1. W2OsRh3 (space group Pmn2_1, no. 31): ML-r2SCAN bulk modulus 333 GPa